Output of a DFT surrogate

| Formula | Space group | Case | Theory | Ionization energy [eV] |
|---|---|---|---|---|
| Cu3SbSe3 | Pnma | (101) surface | ML-r2SCAN | 4.75 |